Learned estimates of DFT results for possibly hypothetical materials

ML-r2SCAN+rVV10 predicts that β-YSF(10-10) on a cubic LaMg(110) substrate (remark: this method failed a lab check) has a work of separation of 1.23 J m-2.